Surrogate-model predictions

Q: What does ML-estimated r²SCAN+rVV10 give for Sn (100) in contact with antifluorite-type Na2O (111) (remark: this method failed a lab check: a work of adhesion's change between two substrates)?
A: The ideal work of separation (W_sep) is 0.4 J/m^2.

Task: estimate the ML-estimated r²SCAN+rVV10 result for orthorhombic ScSi (010) on tetragonal ScVO4 (110) (remark: this method failed a lab check: work of separation).
Answer: separation work 1.4 J/m^2

Task: estimate the ML-estimated r²SCAN+rVV10 result for cubic VH2 (110) on orthorhombic Zn2SnO4 (001) [spinel (100)] (remark: this method failed a lab check: work of separation).
Answer: separation work 2.3 J/m^2

Q: What does ML-estimated r²SCAN+rVV10 give for MAX-phase V2GaC (10-10) on body-centered tetragonal In (101)?
A: The separation work is 1.5 J/m^2.

Task: estimate the ML-estimated r²SCAN+rVV10 result for P63/mmc V2AlC(0001) on Pnma LaAsTe(001) (remark: this method failed a lab check: work of separation).
Answer: separation work 2.4 J/m^2

Q: What does ML-estimated r²SCAN+rVV10 give for tetragonal ZrAl3 (001) on cubic Fe (110)?
A: The separation work is 3.9 J/m^2.

Q: What does ML-estimated r²SCAN+rVV10 give for rhombohedral RbLuSe2 (10-14) on antifluorite K2S (110)?
A: The separation work is 0.4 J/m^2.

Q: What does ML-estimated r²SCAN+rVV10 give for P-31m Ta2N(11-2-1) on P-6m2 WC(10-10)?
A: The separation work is 5.5 J/m^2.

Q: What does ML-estimated r²SCAN+rVV10 give for hexagonal Nb5N6 (0001) on rhombohedral MgTiO3 (0001) (remark: this method failed a lab check: work of separation)?
A: The separation work is 3.3 J/m^2.

Q: What does ML-estimated r²SCAN+rVV10 give for Ni (001) in contact with fluorite-type ThO2 (111) (remark: this method failed a lab check: a work of adhesion's change between two substrates)?
A: The ideal work of separation (W_sep) is 1.6 J/m^2.

Q: What does ML-estimated r²SCAN+rVV10 give for fcc Cu (111) on rhombohedral YI3 (0001) (remark: this method failed a lab check: work of separation)?
A: The separation work is 0.4 J/m^2.

Task: estimate the ML-estimated r²SCAN+rVV10 result for P6/mmm TiB2(0001) on Fddd Ag2SO4(001) (remark: this method failed a lab check: work of separation).
Answer: separation work 3.2 J/m^2

Task: estimate the ML-estimated r²SCAN+rVV10 result for β′-NbRu (101) on cubic ZnS (110) (remark: this method failed a lab check: work of separation).
Answer: separation work 2.2 J/m^2

Task: estimate the ML-estimated r²SCAN+rVV10 result for Ir (111) in contact with orthorhombic perovskite-type LaGaO3 (010) (remark: this method failed a lab check: a work of adhesion's change between two substrates).
Answer: ideal work of separation (W_sep) 2.2 J/m^2

Task: estimate the ML-estimated r²SCAN+rVV10 result for cubic LaMg (100) on CsCl-type NdCd (110).
Answer: separation work 1.7 J/m^2

Q: What does ML-estimated r²SCAN+rVV10 give for orthorhombic Ba2ZnAs2 (010) on β-Zr2N2S (0001)?
A: The separation work is 0.9 J/m^2.

Q: What does ML-estimated r²SCAN+rVV10 give for P42/mnm MnO2(110) on C2/m Ga2O3(100)?
A: The separation work is 0.9 J/m^2.

Q: What does ML-estimated r²SCAN+rVV10 give for cubic Mo3Ga (111) on cubic NiMnSb (111)?
A: The separation work is 4.3 J/m^2.

Task: estimate the ML-estimated r²SCAN+rVV10 result for Rh (001) in contact with B-terminated aluminium diboride-type HfB2 (0001) (remark: this method has passed no lab check, and failed one on pairs that react).
Answer: ideal work of separation (W_sep) 5.7 J/m^2

Q: What does ML-estimated r²SCAN+rVV10 give for Fm-3m Co2FeAl(110) on P6/mmm LaGa2(10-12)?
A: The separation work is 2.5 J/m^2.

Task: estimate the ML-estimated r²SCAN+rVV10 result for NiAl(110) on SnO2(101) (rutile structure) (remark: this method failed a lab check: a work of adhesion's change between two substrates).
Answer: ideal work of separation (W_sep) 2.5 J/m^2

Q: What does ML-estimated r²SCAN+rVV10 give for cubic CaS (100) on rhombohedral TlErS2 (0001)?
A: The separation work is 0.2 J/m^2.

Q: What does ML-estimated r²SCAN+rVV10 give for hexagonal MnBi (10-10) on hexagonal TlInS2 (0001) (remark: this method failed a lab check: work of separation)?
A: The separation work is 0.5 J/m^2.

Q: What does ML-estimated r²SCAN+rVV10 give for F-43m SiC(110) on P-4m2 InGaSb2(112) [zincblende (110)]?
A: The separation work is 1.5 J/m^2.